Learned estimates of DFT results for real and hypothetical materials (not simulated directly):

formula	symmetry	system	theory	work function [eV]
La6Mg3Zn	P21/m	(20-1) surface	ML-DFT-r2SCAN	3.09